Surrogate-model predictions

surrogate hybrid DFT (HSE06) gives the (Ge(Sc) + O(i)) complex in cubic scandia (remark: shallow levels aren't counted) a transition level above valence band (+3/+2) of 0.5 eV.
estimated hybrid DFT (HSE06) predicts that the (Be(Hf) + Vac(Hf)) complex in ferroelectric orthorhombic hafnia (remark: shallow levels aren't counted) has a transition level above valence band (-4/-6) of 2.51 eV.
ML-predicted hybrid DFT (HSE06) gives Ga on O's site next to interstitial F in monoclinic ZrO2 (space group P21/c) (remark: shallow levels aren't counted) a transition level above valence band (+4/+2) of 2.14 eV.
estimated hybrid DFT (HSE06) predicts that As on O's site next to Cd on Sn's site in alpha-SnO (space group P4/nmm) (remark: shallow levels aren't counted) has a transition level above valence band (+1/0) of 0.15 eV.
ML-hybrid DFT (HSE06) predicts that the (P(In) + Mn(i)) complex in IGZO (space group No. 10) (atomically ordered alloy) (remark: shallow levels aren't counted) has a transition level above valence band (+3/+2) of 1.96 eV.
ML-predicted hybrid DFT (HSE06) predicts that the (Ta(W) + Mn(i)) complex in 2H-tungsten diselenide (remark: shallow levels aren't counted) has a transition level above valence band (+1/0) of 1.23 eV.
ML-estimated hybrid DFT (HSE06) gives the (Lu(Zn) + K(i)) complex in zinc telluride (remark: shallow levels aren't counted) a transition level above valence band (+2/0) of 1.81 eV.
ML-hybrid DFT (HSE06) predicts that the (Au(C) + N(C)) complex in cubic diamond (carbon) (remark: shallow levels aren't counted) has a transition level above valence band (+1/0) of 0.88 eV.
estimated hybrid DFT (HSE06) gives the (Vac(Si) + K(i)) complex in alpha-quartz silicon dioxide (space group No. 154) (remark: shallow levels aren't counted) a transition level above valence band (+1/0) of 2.05 eV.
surrogate hybrid DFT (HSE06) gives the (Ta(Ga) + Cu(i)) complex in gallium(III) phosphide (remark: shallow levels aren't counted) a transition level above valence band (0/-1) of 1.9 eV.
surrogate hybrid DFT (HSE06) predicts that a defect pair of Hf at the Ga position and the vanadium interstitial in gallium(III) nitride (remark: shallow levels aren't counted) has a transition level above valence band (+1/0) of 3.06 eV.
surrogate hybrid DFT (HSE06) predicts that the (Pd(Si) + Pd(Si)) complex in 4H-silicon carbide (remark: shallow levels aren't counted) has a transition level above valence band (+1/0) of 0.27 eV.
surrogate hybrid DFT (HSE06) predicts that P on O's site next to interstitial H in bixbyite In2O3 (space group Ia-3) (remark: shallow levels aren't counted) has a transition level above valence band (+4/+2) of 1.35 eV.
surrogate hybrid DFT (HSE06) gives La on B's site next to interstitial C in h-BN (space group P63/mmc) (remark: shallow levels aren't counted) a transition level above valence band (-1/-2) of 4.44 eV.
ML-hybrid DFT (HSE06) gives the (Sn(Si) + Sn(Zr)) complex in zircon-type ZrSiO4 (remark: shallow levels aren't counted) a transition level above valence band (+1/0) of 0.23 eV.
estimated hybrid DFT (HSE06) predicts that S on O's site next to Zn on Mg's site in MgO (space group Fm-3m) (remark: shallow levels aren't counted) has a transition level above valence band (+4/+2) of 0.26 eV.